Machine-learning estimates, not calculations

Na(110) deposited on BAs(110) by ML-predicted r2SCAN+rVV10 (remark: this method failed a lab check: work of separation) => interfacial work of separation 1.02 J m-2